Machine-learning estimates, not calculations

ML-predicted r2SCAN+rVV10 predicts that hexagonal AuSn (0001) on top of cubic ScAl3 (111) has an ideal work of separation of 2.44 J m⁻².
ML-predicted r2SCAN+rVV10 predicts that cubic Cu3TaS4 (100) on top of stannite Ag2ZnSnS4 (001) has an ideal work of separation of 0.88 J m⁻².
ML-predicted r2SCAN+rVV10 predicts that rock-salt NaI (100) on top of cubic Cs2GeF6 (111) has an ideal work of separation of 0.18 J m⁻².
ML-predicted r2SCAN+rVV10 gives tetragonal Nb3Si2 (110) on top of orthorhombic LaScO3 (100) (remark: this method failed a lab check: work of separation) an ideal work of separation of 2.08 J m⁻².
ML-predicted r2SCAN+rVV10 predicts that P4/nmm LaCuOS(102) on P4/nmm SnO(001) has an ideal work of separation of 0.56 J m⁻².
ML-predicted r2SCAN+rVV10 gives α-MoB (001) on top of hexagonal Ru (0001) an ideal work of separation of 5.11 J m⁻².
ML-predicted r2SCAN+rVV10 gives tetragonal ZrSiSe (001) on top of tetragonal PrOCl (001) (remark: this method failed a lab check: work of separation) an ideal work of separation of 0.25 J m⁻².
ML-predicted r2SCAN+rVV10 predicts that bcc Ra (110) on top of monoclinic Ta6S (001) has an ideal work of separation of 1.67 J m⁻².